Surrogate-model predictions

{"formula": "baddeleyite (ZrO2)", "case": "(V_{Zr}–P_{O}) defect complex", "xc": "estimated hybrid DFT (HSE06)", "binding energy for P_{O}¹⁺ + V_{Zr}⁴⁻ ⇌ (P_{O}-V_{Zr})³⁻ (isolated defects minus complex) [eV]": 2.76}
{"formula": "hexagonal BN", "case": "(Sn_{B}–Mg_{B}) defect complex", "xc": "ML-hybrid DFT (HSE06)", "binding energy for Mg_{B}¹⁻ + Sn_{B}¹⁺ ⇌ (Mg_{B}-Sn_{B})⁰ (isolated defects minus complex) [eV]": 1.39}
{"formula": "α-quartz SiO2", "case": "(C_{i}–Ga_{O}) defect complex", "xc": "surrogate hybrid DFT (HSE06)", "binding energy for Ga_{O}³⁺ + C_{i}²⁺ ⇌ (Ga_{O}-C_{i})⁵⁺ (isolated defects minus complex) [eV]": -1.36}
{"formula": "monoclinic HfO2", "sg": "P21/c", "case": "La on Hf's site next to interstitial O", "xc": "estimated hybrid DFT (HSE06)", "binding energy for La_{Hf}⁰ + O_{i}²⁺ ⇌ (La_{Hf}-O_{i})²⁺ (isolated defects minus complex) [eV]": 0.96}
{"formula": "zinc-blende InP", "case": "(S_{P}–B_{In}) defect complex", "xc": "ML-estimated hybrid DFT (HSE06)", "binding energy for neutral pair from neutral constituents (isolated defects minus complex) [eV]": -0.06}
{"formula": "monoclinic Ga2O3", "case": "(P_{O}–Mo_{Ga}) defect complex", "xc": "ML-estimated hybrid DFT (HSE06)", "binding energy for Mo_{Ga}¹⁺ + P_{O}¹⁺ ⇌ (Mo_{Ga}-P_{O})²⁺ (isolated defects minus complex) [eV]": 0.53}
{"formula": "α-Al2O3", "case": "(Co_{i}–Hf_{Al}) defect complex", "xc": "ML-hybrid DFT (HSE06)", "binding energy for Hf_{Al}⁰ + Co_{i}⁰ ⇌ (Hf_{Al}-Co_{i})⁰ (isolated defects minus complex) [eV]": 1.52}
{"formula": "wurtzite AlN", "case": "(Na_{i}–S_{N}) defect complex", "xc": "ML-estimated hybrid DFT (HSE06)", "binding energy for S_{N}¹⁺ + Na_{i}¹⁺ ⇌ (S_{N}-Na_{i})²⁺ (isolated defects minus complex) [eV]": -0.48}
{"formula": "rutile TiO2", "sg": "P42/mnm", "case": "(Mn_{i}–Zn_{Ti}) defect complex", "xc": "ML-predicted hybrid DFT (HSE06)", "binding energy for neutral pair from neutral constituents (isolated defects minus complex) [eV]": 4.63}
{"formula": "wurtzite GaN", "sg": "P63mc", "case": "B on Ga's site next to Lu on Ga's site", "xc": "surrogate hybrid DFT (HSE06)", "binding energy for B_{Ga}¹⁺ + Lu_{Ga}⁰ ⇌ (B_{Ga}-Lu_{Ga})¹⁺ (isolated defects minus complex) [eV]": 0.56}
{"formula": "HfZrO4", "sg": "Pc", "case": "(Na_{i}–Ba_{Hf}) defect complex, an ordered alloy", "xc": "ML-hybrid DFT (HSE06)", "binding energy for Ba_{Hf}²⁻ + Na_{i}¹⁺ ⇌ (Ba_{Hf}-Na_{i})¹⁻ (isolated defects minus complex) [eV]": 0.56}
{"formula": "argutite (GeO2)", "case": "(Ca_{Ge}–As_{O}) defect complex", "xc": "estimated hybrid DFT (HSE06)", "binding energy for As_{O}⁰ + Ca_{Ge}²⁻ ⇌ (As_{O}-Ca_{Ge})²⁻ (isolated defects minus complex) [eV]": 0.09}
{"formula": "tetragonal SrTiO3", "sg": "I4/mcm", "case": "Na on Sr's site next to Sn on Sr's site", "xc": "surrogate hybrid DFT (HSE06)", "binding energy for neutral pair from neutral constituents (isolated defects minus complex) [eV]": 2.11}
{"formula": "zinc-blende GaAs", "sg": "F-43m", "case": "La on Ga's site next to Ta on Ga's site", "xc": "estimated hybrid DFT (HSE06)", "binding energy for neutral pair from neutral constituents (isolated defects minus complex) [eV]": 0.14}
{"formula": "bixbyite In2O3", "sg": "Ia-3", "case": "Si on In's site next to Y on In's site", "xc": "ML-predicted hybrid DFT (HSE06)", "binding energy for Si_{In}¹⁺ + Y_{In}⁰ ⇌ (Si_{In}-Y_{In})¹⁺ (isolated defects minus complex) [eV]": 0.19}
{"formula": "4H-SiC", "case": "(H_{i}–Sc_{Si}) defect complex", "xc": "ML-predicted hybrid DFT (HSE06)", "binding energy for p-type limit, EF = Ev (isolated defects minus complex) [eV]": 1.22}